Estimated by a model fitted to DFT

zinc-blende SiGe in F-43m, defect pair of Sb incorporated on the Si sublattice and Ni in an interstitial position (Sb_{Si}–Ni_{i}), ordered alloy | ML-hybrid DFT (HSE06) | binding energy of the complex (energy released on pairing) for n-type limit, E_F = E_c 0 eV
Si2N2O in Cmc21, Sc on Si's site next to interstitial Na | ML-predicted hybrid DFT (HSE06) | binding energy of the complex (energy released on pairing) for (Sc_{Si}–Na_{i}) (q = +1) formed from Sc_{Si} (q = 0) + Na_{i} (q = +1) 0.59 eV
monoclinic HfO2 in P21/c, Nb on Hf's site next to Zr on Hf's site | ML-estimated hybrid DFT (HSE06) | binding energy of the complex (energy released on pairing) for neutral pair from neutral constituents 0 eV
2H-MoS2 in P63/mmc, Ta on Mo's site next to Ta on Mo's site | estimated hybrid DFT (HSE06) | binding energy of the complex (energy released on pairing) for (Ta_{Mo}–Ta_{Mo}) (q = -2) formed from Ta_{Mo} (q = -1) + Ta_{Mo} (q = -1) -0.54 eV
wurtzite gallium nitride, defect pair of Mg incorporated on the Ga sublattice and O in an interstitial position (Mg_{Ga}–O_{i}) | estimated hybrid DFT (HSE06) | binding energy of the complex (energy released on pairing) for neutral pair from neutral constituents 1.47 eV
alpha-SnO in P4/nmm, Si on Sn's site next to a vacancy of Sn | ML-hybrid DFT (HSE06) | binding energy of the complex (energy released on pairing) for (Si_{Sn}–V_{Sn}) (q = -2) formed from Si_{Sn} (q = 0) + V_{Sn} (q = -2) 0.19 eV
2H-tungsten disulfide in P63/mmc, defect pair of Nb incorporated on the W sublattice and Sc incorporated on the W sublattice (Nb_{W}–Sc_{W}) | ML-hybrid DFT (HSE06) | binding energy of the complex (energy released on pairing) for (Nb_{W}–Sc_{W}) (q = -1) formed from Nb_{W} (q = -1) + Sc_{W} (q = -1) + h⁺ -0.21 eV
HfZrO4 (HZO) in Pc, defect pair of Ta incorporated on the Hf sublattice and Ta incorporated on the Hf sublattice (Ta_{Hf}–Ta_{Hf}), ordered alloy | ML-estimated hybrid DFT (HSE06) | binding energy of the complex (energy released on pairing) for (Ta_{Hf}–Ta_{Hf}) (q = -6) formed from Ta_{Hf} (q = -3) + Ta_{Hf} (q = -3) -0.67 eV
alpha-germanium, defect pair of substitutional Be and substitutional Nb (Be_{Ge}–Nb_{Ge}) | ML-hybrid DFT (HSE06) | binding energy of the complex (energy released on pairing) for p-type limit, E_F = E_v 0.79 eV
bixbyite yttrium oxide, defect pair of Si incorporated on the Y sublattice and Cl in an interstitial position (Si_{Y}–Cl_{i}) | ML-estimated hybrid DFT (HSE06) | binding energy of the complex (energy released on pairing) for (Si_{Y}–Cl_{i}) (q = +3) formed from Si_{Y} (q = +2) + Cl_{i} (q = +1) 0.36 eV
beta-gallium oxide, defect pair of As incorporated on the Ga sublattice and Li incorporated on the Ga sublattice (As_{Ga}–Li_{Ga}) | ML-predicted hybrid DFT (HSE06) | binding energy of the complex (energy released on pairing) for n-type limit, E_F = E_c 0.23 eV
rock-salt magnesium oxide, defect pair of Ca incorporated on the Mg sublattice and Cu in an interstitial position (Ca_{Mg}–Cu_{i}) | ML-estimated hybrid DFT (HSE06) | binding energy of the complex (energy released on pairing) for (Ca_{Mg}–Cu_{i}) (q = -1) formed from Ca_{Mg} (q = 0) + Cu_{i} (q = -1) 0.39 eV
BN (boron nitride) in F-43m, defect pair of Ba incorporated on the B sublattice and Nb incorporated on the B sublattice (Ba_{B}–Nb_{B}) | estimated hybrid DFT (HSE06) | binding energy of the complex (energy released on pairing) for (Ba_{B}–Nb_{B}) (q = 0) formed from Ba_{B} (q = -1) + Nb_{B} (q = +1) 1.49 eV
alpha-Al2O3 in R-3c, interstitial C next to interstitial Cu | ML-estimated hybrid DFT (HSE06) | binding energy of the complex (energy released on pairing) for neutral pair from neutral constituents 4.11 eV
CuAu-type InGaAs2, defect pair of the In vacancy and F in an interstitial position (V_{In}–F_{i}), ordered alloy | surrogate hybrid DFT (HSE06) | binding energy of the complex (energy released on pairing) for (V_{In}–F_{i}) (q = -1) formed from V_{In} (q = 0) + F_{i} (q = -1) 1.2 eV
ZB indium phosphide, defect pair of Hf incorporated on the In sublattice and Ta incorporated on the In sublattice (Hf_{In}–Ta_{In}) | surrogate hybrid DFT (HSE06) | binding energy of the complex (energy released on pairing) for neutral pair from neutral constituents 0.1 eV
cubic gallium arsenide, defect pair of F incorporated on the As sublattice and the As vacancy (F_{As}–V_{As}) | ML-hybrid DFT (HSE06) | binding energy of the complex (energy released on pairing) for (F_{As}–V_{As}) (q = -1) formed from F_{As} (q = 0) + V_{As} (q = -1) 0.97 eV
c-silicon, defect pair of substitutional Ag and Co in an interstitial position (Ag_{Si}–Co_{i}) | estimated hybrid DFT (HSE06) | binding energy of the complex (energy released on pairing) for (Ag_{Si}–Co_{i}) (q = -1) formed from Ag_{Si} (q = -1) + Co_{i} (q = 0) 1.39 eV
3C-silicon carbide in F-43m, defect pair of Ag incorporated on the Si sublattice and Ga incorporated on the Si sublattice (Ag_{Si}–Ga_{Si}) | ML-hybrid DFT (HSE06) | binding energy of the complex (energy released on pairing) for (Ag_{Si}–Ga_{Si}) (q = -1) formed from Ag_{Si} (q = 0) + Ga_{Si} (q = -1) 0.07 eV
wurtzite ZnO in P63mc, Li on Zn's site next to interstitial K | surrogate hybrid DFT (HSE06) | binding energy of the complex (energy released on pairing) for (Li_{Zn}–K_{i}) (q = 0) formed from Li_{Zn} (q = -1) + K_{i} (q = +1) 0.85 eV
bixbyite indium oxide, defect pair of Be incorporated on the In sublattice and H in an interstitial position (Be_{In}–H_{i}) | ML-hybrid DFT (HSE06) | binding energy of the complex (energy released on pairing) for neutral pair from neutral constituents 2.57 eV
beta-silicon nitride, defect pair of S incorporated on the N sublattice and Zn incorporated on the Si sublattice (S_{N}–Zn_{Si}) | surrogate hybrid DFT (HSE06) | binding energy of the complex (energy released on pairing) for (S_{N}–Zn_{Si}) (q = -3) formed from S_{N} (q = -1) + Zn_{Si} (q = -2) -0.28 eV
low quartz (silica), defect pair of Y incorporated on the Si sublattice and the Si vacancy (Y_{Si}–V_{Si}) | ML-predicted hybrid DFT (HSE06) | binding energy of the complex (energy released on pairing) for (Y_{Si}–V_{Si}) (q = -2) formed from Y_{Si} (q = -1) + V_{Si} (q = -1) 2.99 eV
rutile germanium dioxide in P42/mnm, defect pair of Be incorporated on the Ge sublattice and K in an interstitial position (Be_{Ge}–K_{i}) | ML-predicted hybrid DFT (HSE06) | binding energy of the complex (energy released on pairing) for (Be_{Ge}–K_{i}) (q = +1) formed from Be_{Ge} (q = 0) + K_{i} (q = +1) 0.89 eV
monoclinic ZrO2 in P21/c, B on Zr's site next to Si on Zr's site | ML-predicted hybrid DFT (HSE06) | binding energy of the complex (energy released on pairing) for (B_{Zr}–Si_{Zr}) (q = +2) formed from B_{Zr} (q = +1) + Si_{Zr} (q = +1) 0.97 eV
zinc-blende aluminum arsenide in F-43m, defect pair of Lu incorporated on the Al sublattice and P incorporated on the As sublattice (Lu_{Al}–P_{As}) | estimated hybrid DFT (HSE06) | binding energy of the complex (energy released on pairing) for (Lu_{Al}–P_{As}) (q = 0) formed from Lu_{Al} (q = 0) + P_{As} (q = 0) 0.17 eV
sphalerite zinc selenide, defect pair of I incorporated on the Se sublattice and H in an interstitial position (I_{Se}–H_{i}) | estimated hybrid DFT (HSE06) | binding energy of the complex (energy released on pairing) for neutral pair from neutral constituents 1.95 eV
cubic gallium phosphide, defect pair of F in an interstitial position and H in an interstitial position (F_{i}–H_{i}) | ML-estimated hybrid DFT (HSE06) | binding energy of the complex (energy released on pairing) for (F_{i}–H_{i}) (q = 0) formed from F_{i} (q = -1) + H_{i} (q = +1) 1.22 eV
hafnon (hafnium silicate), defect pair of Al incorporated on the Hf sublattice and Cl in an interstitial position (Al_{Hf}–Cl_{i}) | surrogate hybrid DFT (HSE06) | binding energy of the complex (energy released on pairing) for neutral pair from neutral constituents 4.11 eV
CaF2 in Fm-3m, Mg on Ca's site next to Si on Ca's site | ML-predicted hybrid DFT (HSE06) | binding energy of the complex (energy released on pairing) for neutral pair from neutral constituents 0.39 eV
wurtzite aluminum nitride, defect pair of Cl incorporated on the N sublattice and H in an interstitial position (Cl_{N}–H_{i}) | ML-estimated hybrid DFT (HSE06) | binding energy of the complex (energy released on pairing) for neutral pair from neutral constituents 3.51 eV
anatase TiO2 in I41/amd, Y on Ti's site next to Zn on Ti's site | estimated hybrid DFT (HSE06) | binding energy of the complex (energy released on pairing) for Fermi level at the host's own trapped hole's level 0.5 eV